# Machine-learning estimates for real and hypothetical materials

formula; space group; case; functional; remark; result
ZrO2-SiO2-HfO2 glass (molar ratio 81:15:4); -; -; ML-r2SCAN+rVV10; a learned potential made the glass; dens. 5.22 g/cm3
MgSeO3; No. 15; Li replacing Mg, in the growth environment that most promotes this defect; ML-r2SCAN with HSE06 band edges; further charges may be stable; formation energy with the Fermi level at midgap -0.09 eV
ScSiO3; No. 15; -; ML-r2SCAN+rVV10, without spin-orbit coupling, over all directions; -; average electron effective mass 3.2 mₑ
HfRh on a BAs(001) substrate; -; -; ML-r2SCAN; -; interfacial energy 0.48 J/m2
Ti7ReO16; No. 1; -; ML-r2SCAN; -; predicted band gap 0.70 eV
Se15Cl10YBrF2N2; P-1; -; ML-r2SCAN+rVV10; -; average electron effective mass 3.5 mₑ
CdAl2Se4; No. 227; interchange of one Al atom and one Cd atom, charge: 0; ML-r2SCAN; -; formation energy of a pair of neighbouring anti-site defects 0.52 eV
TaCo3; No. 221; neutral Ta vacancy, Ta-rich; ML-r2SCAN; -; formation energy 3.38 eV
YB12 on a GaSb(100) substrate; -; -; ML-r2SCAN; -; interfacial energy 1.48 J/m2
amorphous Si71Al29 oxynitride with 24% N; -; -; an ML model of a learned potential; -; dens. 2.59 g/cm3
Ni host with O solute at T = 850 K; -; -; ML-r2SCAN; -; grain boundary segregation free energy -1.27 eV
Mg3TaON3; Cm; -; ML-r2SCAN; -; total (electronic + ionic) dielectric constant 29.6
Ba3Y4O9; R32; -; ML-r2SCANh; without LO-TO splitting; highest optical phonon frequency at Γ 671 cm-1
Zr3Mn15TeP14; P3; -; ML-r2SCAN; -; intraband plasma frequency 1.10 eV
B2O3-HfO2-Al2O3 glass (molar ratio 29.3:49.6:21.1); -; -; ML-r2SCAN with HSE06's shift; "a learned potential made the glass; this method failed a lab check"; predicted E_Tauc 6.04 eV
Im-3m Nb(110) on C2/m As2Te3(001), fit 2; -; -; ML-r2SCAN+rVV10; this method failed a lab check; work of separation W_sep 2.83 J/m2
Ca(111) on top of ThO2(111); -; -; ML-r2SCAN+rVV10; this method failed a lab check; work of separation W_sep 0.77 J/m2
crystalline Sr3Ru gate electrode on Al2O3, interfacial oxygen 7 nm⁻²; -; -; ML-r2SCAN; a learned potential made the glass; unrelaxed Wad 2.33 J/m2
Ca9Mg2Sb8; No. 9; -; ML-r2SCAN+rVV10; -; hole eff. mass 0.51 mₑ
GaAl2As3; No. 9; -; ML-r2SCAN; -; average electron effective mass 0.31 mₑ
LaHf4NpN6; No. 156; -; ML-r2SCAN; -; G 139 GPa
Zn3Cd2Se5; C2; (22-3) surface; ML-r2SCAN+rVV10; -; surface energy γ 0.52 J/m2
Al2O3-ZnO glass (molar ratio 81.8:18.2); -; -; ML-r2SCAN+rVV10; a learned potential made the glass; ΔE_form -3.09 eV/atom
PtSi on a 4H-SiC(000-1) substrate; -; -; ML-r2SCAN; -; interfacial energy 1.34 J/m2